Machine-learning estimates for materials that may not exist:

ML-r2SCAN+rVV10 with HSE06 band edges gives P2/c ScNbO4(110) deposited on F-43m BeSe(110) a VBO (ScNbO4 − BeSe) of -3.27 eV.
ML-r2SCAN+rVV10 with HSE06 band edges predicts that P-3m1 BaMg2As2(0001) deposited on I-42d SiO2(101) has a VBO (BaMg2As2 − SiO2) of 4.50 eV.
ML-r2SCAN+rVV10 with HSE06 band edges gives P-3m1 MgAl2C2(0001) on P212121 BaSiO3(001) a VBO (MgAl2C2 − BaSiO3) of 4.39 eV.
ML-r2SCAN+rVV10 with HSE06 band edges gives P21/m ZrS3(001) deposited on Pnma Ca3SiO(110) a VBO (ZrS3 − Ca3SiO) of -1.64 eV.
ML-r2SCAN+rVV10 with HSE06 band edges predicts that P-4m2 Ga2AsP(001) [zincblende (100)] on P-4m2 InGaSb2(100) [zincblende (110)] has a VBO (Ga2AsP − InGaSb2) of -0.48 eV.
ML-r2SCAN+rVV10 with HSE06 band edges predicts that P-3m1 Sm2O2S(01-11) deposited on I-4 Cu2ZnSnS4(100) (remark: 4f levels left out) has a VBO (Sm2O2S − Cu2ZnSnS4) of -0.54 eV.
ML-r2SCAN+rVV10 with HSE06 band edges gives P3121 Se(10-10) deposited on R-3m InOF(0001) a VBO (Se − InOF) of 2.52 eV.
ML-r2SCAN+rVV10 with HSE06 band edges gives P2/c GdTaO4(010) on F-43m GaAs(100), fit 2 (remark: 4f levels left out) a VBO (GdTaO4 − GaAs) of -4.46 eV.
ML-r2SCAN+rVV10 with HSE06 band edges predicts that P-31m PbSb2O6(11-20) deposited on P-43m Cu3NbS4(100) has a VBO (PbSb2O6 − Cu3NbS4) of -1.39 eV.
ML-r2SCAN+rVV10 with HSE06 band edges gives Fm-3m SrS(100) deposited on C2/c Lu2SiO5(10-1) a VBO (SrS − Lu2SiO5) of 2.13 eV.
ML-r2SCAN+rVV10 with HSE06 band edges predicts that Pnna GeAsSe(001) deposited on Cmce Bi2TeO6(110) has a VBO (GeAsSe − Bi2TeO6) of 0.95 eV.
ML-r2SCAN+rVV10 with HSE06 band edges predicts that Immm Sr2PdO3(001) deposited on F-43m YNiSb(110) has a VBO (Sr2PdO3 − YNiSb) of -1.64 eV.
ML-r2SCAN+rVV10 with HSE06 band edges gives P2/c NiWO4(120) deposited on P63mc MgTe(10-10) a VBO (NiWO4 − MgTe) of -2.32 eV.
ML-r2SCAN+rVV10 with HSE06 band edges gives Pnma GeS(100) deposited on F-43m GaAs(110) a VBO (GeS − GaAs) of -0.11 eV.
ML-r2SCAN+rVV10 with HSE06 band edges predicts that Amm2 BaTiO3(010) deposited on F-43m GePdSn(110) has a VBO (BaTiO3 − GePdSn) of -3.05 eV.
ML-r2SCAN+rVV10 with HSE06 band edges predicts that Cmcm CaSO4(001) deposited on R-3m Sr2NI(0001) has a VBO (CaSO4 − Sr2NI) of -2.49 eV.
ML-r2SCAN+rVV10 with HSE06 band edges predicts that Pnma SrGd2O4(001) on Immm K2PtS2(011) (remark: 4f levels left out) has a VBO (SrGd2O4 − K2PtS2) of -1.68 eV.
ML-r2SCAN+rVV10 with HSE06 band edges predicts that P3121 BeF2(10-11) deposited on Fd-3m Si(100), fit 3 has a VBO (BeF2 − Si) of -7.01 eV.
ML-r2SCAN+rVV10 with HSE06 band edges gives I4/mmm CaO2(001) on Cmc21 ZrGeTe4(010) a VBO (CaO2 − ZrGeTe4) of -1.70 eV.
ML-r2SCAN+rVV10 with HSE06 band edges predicts that P42/mnm TiO2(100) on Fm-3m GeTe(100) has a VBO (TiO2 − GeTe) of -3.34 eV.
ML-r2SCAN+rVV10 with HSE06 band edges predicts that P-3m1 CaZn2P2(10-11) deposited on P63/mmc MoS2(0001) has a VBO (CaZn2P2 − MoS2) of 1.10 eV.
ML-r2SCAN+rVV10 with HSE06 band edges predicts that Fm-3m MnO(100) on P3221 SiO2(10-11), fit 2 has a VBO (MnO − SiO2) of 2.84 eV.
ML-r2SCAN+rVV10 with HSE06 band edges gives Fm-3m RbCl(100) deposited on Fm-3m SrTe(100) a VBO (RbCl − SrTe) of -3.64 eV.
ML-r2SCAN+rVV10 with HSE06 band edges gives F-43m AlAs(110) deposited on Pm-3m SrTiO3(100) a VBO (AlAs − SrTiO3) of 2.68 eV.